Machine-learning estimates, not calculations

fcc Cu (110) with a cubic Co2MnGa (111) overlayer; ML-r²SCAN+rVV10; separation work 3.87 J/m2
trigonal BaMg2P2 (0001) with a SiO2 (110) [I-42d] overlayer; ML-r²SCAN+rVV10; separation work 1.88 J/m2
cubic KNiF3 (100) with a cubic C (100) overlayer; ML-r²SCAN+rVV10; separation work 1.69 J/m2
Pnma PdSi(011) on Im-3m Fe(100); ML-r²SCAN+rVV10; separation work 3.76 J/m2
Ce (111) in contact with Mg-ended KMgF3 (001); ML-r²SCAN+rVV10 (remark: this method failed a lab check: a work of adhesion's change between two substrates); ideal work of separation (W_sep) 0.74 J/m2
rhombohedral NaYS2 (10-14) with a perovskite CaSnO3 (001) overlayer; ML-r²SCAN+rVV10; separation work 0.95 J/m2
orthorhombic Co2Si (001) with a cubic LaRh2 (100) overlayer; ML-r²SCAN+rVV10; separation work 3.42 J/m2
fcc Pb (111) with a hexagonal Mg (0001) overlayer; ML-r²SCAN+rVV10; separation work 1.12 J/m2
K(110) on TiAl-ended Ti3AlN(001) (antiperovskite structure); ML-r²SCAN+rVV10 (remark: this method has passed no lab check, and failed one on pairs that react); ideal work of separation (W_sep) 0.8 J/m2
rhombohedral Al4C3 (0001) with a rhombohedral SmSI (0001) overlayer; ML-r²SCAN+rVV10; separation work 0.26 J/m2
Cu (001) in contact with anatase-type TiO2 (001); ML-r²SCAN+rVV10 (remark: this method failed a lab check: a work of adhesion's change between two substrates); ideal work of separation (W_sep) 1.12 J/m2
cubic Nb3Sn (100) with a cubic RuAl (110) overlayer; ML-r²SCAN+rVV10; separation work 3.89 J/m2
trigonal CaCd2P2 (0001) with a rhombohedral Bi2Te2Se (0001) overlayer; ML-r²SCAN+rVV10; separation work 0.53 J/m2
pyrite-type RuTe2 (100) with a L12 NbRh3 (111) overlayer; ML-r²SCAN+rVV10 (remark: this method failed a lab check: work of separation); separation work 2.33 J/m2
tetragonal Sn (101) with an orthorhombic Hf3AlN (010) overlayer; ML-r²SCAN+rVV10; separation work 3.23 J/m2
P63/mmc TaS2(0001) on Pm-3n Mo3Ge(100); ML-r²SCAN+rVV10; separation work 2.19 J/m2